Surrogate-model predictions

ML-estimated r2SCAN run on Sc2O3 in Ia-3, migration of interstitial Pd, bixbyite, charge 0 finished: migration barrier = 0.82 eV
estimated r2SCAN run on Si3N4, Ti in interstitial configuration with charge 0, β-phase finished: hopping barrier for long-range diffusion = 0.58 eV
ML-r2SCAN run on zinc-blende ZnSe, Re_i^+3 finished: migration barrier = 1.29 eV
ML-estimated r2SCAN run on ZrO2 in P42/nmc, Ni migration by the interstitial mechanism, tetragonal, charge 0 finished: activation energy for migration = 1.38 eV